Learned estimates of DFT results for materials that may not exist (not simulated directly).

formula & method & remark & ΦBn [eV] \\
\hline
Mo₅Si₃/GaN (0001̄) & ML-r2SCAN with HSE06 band edges & this method failed a lab check & 0.42 \\
VPd₃/SiGe (100) & ML-r2SCAN with HSE06 band edges & this method failed a lab check & 0.76 \\
Pd₂B/β-Ga₂O₃ (001) & ML-r2SCAN with HSE06 band edges & this method failed a lab check & 0.60 \\
Ni₃Sb/GaN (101̄0) & ML-r2SCAN with HSE06 band edges & this method failed a lab check & 1.23 \\
Mo2B on GaP(001) & ML-r2SCAN with HSE06 band edges & this method failed a lab check & 1.13 \\
CuSe2 on H-terminated diamond(001) & ML-r2SCAN with HSE06 band edges & this method failed a lab check & 4.91 \\
VCoSi/AlGaN₂ (0001) & ML-r2SCAN with HSE06 band edges & this method failed a lab check & 1.27 \\
YC₂/GaN (101̄0) & ML-r2SCAN with HSE06 band edges & this method failed a lab check & 0.99 \\
AuCu₃/Si (100) & ML-r2SCAN with HSE06 band edges & this method failed a lab check & 0.56 \\
Hf₃Ge₂/4H-SiC (0001) & ML-r2SCAN with HSE06 band edges & this method failed a lab check & 0.95 \\
ZrCu₅/BP (110) & ML-r2SCAN with HSE06 band edges & this method failed a lab check & 1.28 \\
ZrGa/ZnO (101̄0) & ML-r2SCAN with HSE06 band edges & this method failed a lab check & -0.27 \\
NiGe/GaN (0001̄) & ML-r2SCAN with HSE06 band edges & this method failed a lab check & 0.79 \\
YIn₃/InGaAs₂ (001) & ML-r2SCAN with HSE06 band edges & this method failed a lab check & -0.41 \\
V₂AlC/InGaAs₂ (110) & ML-r2SCAN with HSE06 band edges & this method failed a lab check & -0.27 \\
V₂AlC/BeTe (001) & ML-r2SCAN with HSE06 band edges & this method failed a lab check & 1.84 \\
LaSi₂/AlGaAs₂ (110) & ML-r2SCAN with HSE06 band edges & this method failed a lab check & 0.95 \\
Ca₅Si₃/Ge (110) & ML-r2SCAN with HSE06 band edges & this method failed a lab check & 0.63 \\
NbGe2 on Ge(110) & ML-r2SCAN with HSE06 band edges & this method failed a lab check & 0.58 \\
IrSi on β-Ga2O3(100) & ML-r2SCAN with HSE06 band edges & this method failed a lab check & 0.47 \\
Zr₆FeAl₂/Ge (100) & ML-r2SCAN with HSE06 band edges & this method failed a lab check & 0.41 \\
NiSb on diamond(110) & ML-r2SCAN with HSE06 band edges & this method failed a lab check & 4.18 \\
HfNi₂Ga/Ga₂AsP (110) & ML-r2SCAN with HSE06 band edges & this method failed a lab check & 0.98 \\
Zr2Ni on ZnO(10-10) & ML-r2SCAN with HSE06 band edges & this method failed a lab check & -0.25 \\